Estimates, from a fitted model

ML-estimated energy gap [electron-volts]:
Cs2KNdTe2Se: 2.37
Nb11(AgO6)5: 3.07
GdYV1.95As0.05O8: 3.60
Ag2WSe4: 1.64
Al0.8Ga0.2As0.11P0.89: 2.31
Pb4SBr6: 2.76
CsLa2CuS4: 2.18
Al0.77In0.23As0.9Sb0.1: 1.85
Li4NO4Re: 3.44
CuAlSe1.96Te0.04: 2.64
NdInTe3: 0.71
NaCl0.85Br0.15: 7.78
FeGa2.81Al0.19: 0.40
Cs2TiAg2Se4: 2.02
CaZrO0.76S2.24: 2.52
ZrSbI3Cl4: 2.34
SeO1.8Cl0.2: 4.14
Ag2CdGe0.03Si0.97Te4: 1.35
NiAlB14: 1.56
Eu3V4O13: 1.74
InTm2S4Cl: 2.31
BiS3Tl: 1.06
Dy0.98Gd0.02ClO: 5.64
Na2MnGeO4: 3.28
In0.45Ga1.55HgSe4: 1.86
orthorhombic Cs0.9K0.1ErZnSe3 (Cmcm, #63): 2.53
K3SnS3: 2.67
Mo0.53W0.47Se2: 1.57
Sr2TlCu0.95Cd0.05O5.24: 1.48
ordered CuTe0.5S1.5: 1.32
Cs2SnBr3Cl3: 3.52
Cu2.05Mn0.98Sn0.198Ge0.792Se4: 1.45